Surrogate-model predictions

With estimated HSE, we obtain for the (Mn_{i}–Cr_{i}) defect complex in o-hafnia (Pca21, no. 29) (remark: shallow levels aren't counted) a (+1/0) charge transition level above the VBM of 3.87 eV. Calculations on Hf migration by the interstitial mechanism in SiC (P63mc) (4H, charge +1) with estimated HSE yield a migration barrier of 2.19 eV. Calculations on the (V_{In}–V_{In}) defect complex in bixbyite indium(III) oxide with ML-predicted HSE (remark: shallow levels aren't counted) yield a (-1/-3) charge transition level below the CBM of 0.31 eV. With ML-predicted HSE, we obtain for the (Sn_{Al}–Ge_{Al}) defect complex in 2H-aluminum nitride (remark: shallow levels aren't counted) a (+2/0) charge transition level above the VBM of 3.91 eV. With ML-predicted HSE, we obtain for the (V_{O}–Ga_{Zr}) defect complex in zircon-type ZrSiO4 (remark: shallow levels aren't counted) a (-2/-3) charge transition level above the VBM of 6.01 eV. With estimated r²SCAN, we obtain for Al_{i} diffusion in tetragonal zirconium dioxide (+3 charge state) a migration barrier of 2.14 eV. With estimated HSE, we obtain for the (Ti_{Al}–Be_{Al}) defect complex in sapphire (aluminum oxide) (remark: shallow levels aren't counted) a (+1/0) charge transition level above the VBM of 0.69 eV. Calculations on Nb migration by the interstitial mechanism in GaN (P63mc) (wurtzite, charge +3) with ML-predicted HSE yield a migration barrier of 1.7 eV.